## Ga15AsP10Se5S2 (P3)
ML-r2SCAN results
ion-clamped dielectric constant (r²SCAN): 8.4

## Cs₆Ca₃Rh₆I₂O₂₂ (Cm)
ML-r2SCAN results
optical dielectric constant: 4.97

## Ba₂ZnSnS₆ (barium zinc tin sulfide) (P1̄)
ML-r2SCAN results
ion-clamped dielectric constant (r²SCAN): 5.78

## sodium yttrium bromide (P2₁/c)
ML-HSE06 results
optical dielectric constant: 3.02